ML-r²SCAN gives AlVO4(01-1) surface [P-1] an ionization potential (IP) of 7.31 eV.
ML-r2SCAN+U and HSE06 predicts that KYMnCo3O9 [P21/c] has a static relative permittivity of 12.2.
ML-r2SCAN+rVV10 gives Sc5CO4 [I4/m] a bulk modulus of 192 GPa.
ML-r²SCAN gives BaGa2Si2O8 [Cm] a bulk modulus of 68 GPa.
ML-r2SCAN+rVV10 with HSE06 band edges gives an AlB2-type YSi2(10-11)/FeSF(0001) (P6_3/mmc) Schottky contact (remark: this method failed a lab check) an Ec − EF at the interface of 0.45 eV.
ML-r2SCAN+rVV10 predicts that C15H12Br2N2 [P-1] has a CBM effective mass of 5.9 m₀.
ML-r²SCAN predicts that silicon tellurium oxide glass (Si0.72Te0.28O2) (remark: a learned potential made the glass) has a static dielectric constant of 6.55.
ML-r²SCAN predicts that SrZn4Bi [F-43m] has a plasma frequency ωp of 5.93 eV.
ML-r2SCAN+rVV10 gives tin germanium tungsten oxide glass (Ge/(Sn+Ge+W) = 0.16, W/(Sn+Ge+W) = 0.13) (remark: a learned potential made the glass) a density of 6.20 g/cm^3.
ML-r2SCAN+rVV10 gives hafnium aluminum strontium oxide glass (Al/(Hf+Al+Sr) = 0.23, Sr/(Hf+Al+Sr) = 0.02) (remark: a learned potential made the glass) a density of 8.28 g/cm^3.
ML-r²SCAN gives crystalline W3VC4 on a-HfO2 (remark: a learned potential made the glass; this method failed a lab check) an effective metal work function of 4.31 eV.
ML-r²SCAN predicts that K5(TaO4)F2 [Amm2] has an E_f of -2.58 eV/atom.
ML-r2SCAN+rVV10 gives C20H10N4O2 [P-1] an E_f of 0.02 eV/atom.
ML-r²SCAN gives amorphous La56Nb44 oxide (remark: a learned potential made the glass) a static dielectric constant of 22.8.
ML-r2SCAN+rVV10 with HSE06 band edges gives an orthorhombic CaAg(010)/hexagonal CrSi2(10-10) Schottky contact (remark: this method failed a lab check) an Ec − EF at the interface of 1.10 eV.
ML-r2SCAN with HSE06 band edges predicts that the Se_F defect in MgMoF6 [P-31c] (remark: further charges may be stable) has a donor level (+/0) above Ev of 1.44 eV.
ML-r²SCAN gives PdCu4AuSb [I4/mmm] a bulk modulus of 138 GPa.
ML-r2SCAN with HSE06 band edges gives the N_Se defect in Cu2MgSiSeS3 [Cm] (remark: further charges may be stable) an acceptor level (0/−) above Ev of 0.62 eV.
ML-r²SCAN predicts that Bi4As4O11S(110) surface [P-1] (from the bulk band edges) has an ionization potential (IP) of 5.22 eV.
ML-r²SCAN gives CrN2(10-12) surface [P6_3/mmc] (from the bulk band edges) an ionization potential (IP) of 4.59 eV.
ML-r²SCAN gives amorphous Si60B37Rb3 oxide (remark: a learned potential made the glass) a static dielectric constant of 3.84.
ML-r²SCAN predicts that the (103) surface of Zr2RhZn [P4/mmm] has a work function of 3.87 eV.
ML-r²SCAN predicts that Sc12Co5In [Fddd] has an elastic shear modulus of 31.9 GPa.
ML-r2SCAN+rVV10 gives the (10-12) surface of Rb2SrLiRhBr8 [P-3m1] an E_surf of 0.25 J/m².